Compound	Symmetry	Functional	Second-order elastic constant C$_{33}$ [GPa]
Zn2GaTe4	C2/m	ML-r2SCAN	53
triclinic MgIn$_2$VO$_6$	P1	ML-r²SCAN+U	227
monoclinic TaVAu$_2$	Cm	ML-r2SCAN	239
orthorhombic Ni$_7$Zn	Cmmm	ML-r2SCAN	297
monoclinic TeMo$_4$W$_4$Se$_3$S$_6$O$_6$	C2/m	ML-r²SCAN+rVV10	61
triclinic K$_3$TlTiO$_2$F$_4$	P1	ML-r2SCAN	59
La17Ge3Sb6As3	Cmmm	ML-r²SCAN+rVV10	97
Ho6Zn2Ni42Sn21As4	Amm2	ML-r2SCAN	204